Machine-learning estimates, not calculations

Task: estimate the surrogate r²SCAN+rVV10 result for a film of PtTe(0001) on MgTi2O5(001) (remark: this method failed a lab check: work of separation).
Answer: ideal work of separation 0.48 J/m2

Task: estimate the surrogate r²SCAN+rVV10 result for Fd-3m LaRh2(100) on Fm-3m LiBr(110) (remark: this method failed a lab check: work of separation).
Answer: ideal work of separation 0.74 J/m2

Task: estimate the surrogate r²SCAN+rVV10 result for Ia-3 In2O3(100) on R-3m ScAlCO(01-12).
Answer: ideal work of separation 1.75 J/m2

Task: estimate the surrogate r²SCAN+rVV10 result for a film of Zr(0001) on PdCu3(100).
Answer: ideal work of separation 4.12 J/m2

Task: estimate the surrogate r²SCAN+rVV10 result for a film of AlGaN2(100) [wurtzite (11-20)] on YScO3(110).
Answer: ideal work of separation 2.72 J/m2

Task: estimate the surrogate r²SCAN+rVV10 result for P21/m ZrTe3(10-1) on P63/mmc MnSb(10-10).
Answer: ideal work of separation 0.95 J/m2

Q: What does surrogate r²SCAN+rVV10 give for a film of NiB(010) on LiRhO2(10-14) (remark: this method failed a lab check: work of separation)?
A: The ideal work of separation is 2.7 J/m2.

Task: estimate the surrogate r²SCAN+rVV10 result for a film of HfH2(112) on RbHoS2(10-11) (remark: this method failed a lab check: work of separation).
Answer: ideal work of separation 1.1 J/m2